a-(HfO2)0.632(Nb2O5)0.29(ZrO2)0.077 was studied in ML-r²SCAN+rVV10 (remark: a learned potential made the glass), where its average bond length d_avg equals 2.053 Å.
amorphous Ta62Ba29Ti9 oxide was studied in ML-r²SCAN+rVV10 (remark: a learned potential made the glass), where its average bond length d_avg equals 2.284 Å.